Neural-network predictions for possibly hypothetical materials:

* Ra2CuO3 (space group P-6): ML-r²SCAN E_form -1.99 eV/atom
* Ga3KTi5 (space group P63/mcm, hexagonal): ML-r2SCAN+rVV10 E_form -0.26 eV/atom
* Ti5Os (space group Cmmm): ML-r²SCAN E_form -0.23 eV/atom
* Ga9V3Pa2U4Zr6C24 (space group P-6m2, hexagonal): ML-r²SCAN E_form -0.42 eV/atom